Estimates for ideal, clean interfaces

With ML-r2SCAN+rVV10, we obtain for a tetragonal V8N(110)/B3 AlSb(100) junction (remark: this method failed a lab check: work of separation) a work per unit area to separate the interface into two free surfaces of 3 J m-2. Calculations on a B35 CoSn(0001)/cubic PbTe(111) junction with ML-r2SCAN+rVV10 (remark: this method failed a lab check: work of separation) yield a work per unit area to separate the interface into two free surfaces of 1.7 J m-2. Calculations on Fm-3m Ag(110) on I-4 Zr3Te(110) with ML-r2SCAN+rVV10 yield a work per unit area to separate the interface into two free surfaces of 3.1 J m-2. With ML-r2SCAN+rVV10, we obtain for I41/amd Mo2N(001) on Pbcn Rh2S3(100) (remark: this method failed a lab check: work of separation) a work per unit area to separate the interface into two free surfaces of 2.4 J m-2. Calculations on a hexagonal AlN(0001)B/rhombohedral RbSmO2(0001) junction with ML-r2SCAN+rVV10 yield a work per unit area to separate the interface into two free surfaces of 0.8 J m-2. With ML-r2SCAN+rVV10, we obtain for a Cu3Au-type NbIr3(110)/WC-type ZrTe(11-20) junction a work per unit area to separate the interface into two free surfaces of 3.5 J m-2. Calculations on Pm-3m Sr3SnO(100) on Fd-3m LaPt2(100) with ML-r2SCAN+rVV10 yield a work per unit area to separate the interface into two free surfaces of 1.7 J m-2. With ML-r2SCAN+rVV10, we obtain for a bcc Cr(111)/orthorhombic TiSi(001) junction a work per unit area to separate the interface into two free surfaces of 3.2 J m-2.